Estimated by a model fitted to DFT

We ran surrogate r2SCAN on O interstitial in charge state 0 in zinc-blende AlAs and found that its migration energy is 2.13 eV. We ran ML-predicted r2SCAN on aluminum migration by the interstitial mechanism in ZrO2 (P21/c) (monoclinic, charge +3) and found that its migration barrier is 2.25 eV. When a vacant O site as a nearest neighbour of substitutional P on the O site in quartz (SiO2) (P3221) is calculated with ML-HSE06, the neutral complex dissociation energy is 1.14 eV. We ran surrogate HSE06 on F replacing an O atom next to a Ni interstitial in tetragonal rutile SnO2 and found that its binding energy (positive if they attract) (F_O(+1) + Ni_i(+1) → F_O–Ni_i(+2)) is -0.33 eV. When Se on O's site next to interstitial O in bixbyite Y2O3 is calculated with ML-estimated HSE06, the stabilization energy of the pair in Se_O(0) + O_i(-2) → Se_O–O_i(-2) is 0.36 eV. We ran ML-r2SCAN on Li migration by the vacancy mechanism in AlN (P63mc) (wurtzite, on Al's site, paired with a vacancy of Al, charge -5) and found that its activation energy for migration is 2.17 eV. When a complex of the C_Si substitutional defect and an interstitial Fe atom at nearest-neighbour separation in hafnon, HfSiO4 is calculated with ML-predicted HSE06 (remark: shallow levels aren't counted), the +4/+3 level below the conduction band minimum is 7.02 eV. When a defect pair of W-site La and vanadium at an interstitial site in 2H-WS<sub>2</sub> (P6<sub>3</sub>/mmc, no. 194) is calculated with ML-HSE06 (remark: shallow levels aren't counted), the transition level ε(0/-1) measured from the VBM is 1.14 eV.